Properties predicted by machine learning for real and hypothetical materials (not first-principles results):

Within ML-r2SCAN+rVV10 shifted to the HSE06 gap, BaAgScS₃ [Cmcm, orthorhombic] is found to have a refractive index at 589 nm for light polarized along c of 2.78. Al2Cr8Si3Hg3Au15 [C222] was studied in ML-r2SCAN, where its elastic tensor component C44 equals 31.5 GPa.